# Estimates from a network trained on simulations for possibly hypothetical materials

crystal	symmetry	system	functional	remark	result
In0.1875Ga0.8125As0.3125Sb0.6875/In0.4375Al0.5625As on InAs(110)	-	-	ML-HSE06 + spin-orbit coupling	this method failed a lab check	ΔE$_{c}$ (In$_{0.4375}$Al$_{0.5625}$As relative to In$_{0.1875}$Ga$_{0.8125}$As$_{0.3125}$Sb$_{0.6875}$) -0.02 eV
K2Ag2GeS4	Fddd	Ba on K's site, in the growth that favours it most	ML-r2SCAN with HSE06 band edges	further charges may be stable	formation energy (E$_{F}$ = E$_{g}$/2) 0.59 eV